{"formula": "SrNiRhB2", "sg": "I-4m2", "xc": "ML-DFT-r2SCAN", "lowest-energy plasmon [eV]": 12.0}
{"formula": "Sr3CoNi2O6 (strontium cobalt nickel oxide)", "sg": "P3m1, #156", "xc": "ML-DFT-r2SCAN", "phonon free energy at 200 K [meV per atom]": 38.1}
{"formula": "BONH2", "sg": "P2_12_12_1, #19", "xc": "ML-DFT-r2SCAN", "phonon free energy at 1000 K [meV per atom]": 44}
{"formula": "Ba5Pd2Sn intermetallic", "sg": "I4/mcm, #140", "xc": "ML-DFT-r2SCAN", "remark": "probably metallic, and in good metals electrons carry most of the heat", "theoretical minimum κ_L [W/m-K]": 0.256}